LiAuGe (space group P6₃/mmc, hexagonal) | ML-r²SCAN | crystal density: 9.3 g/cm^3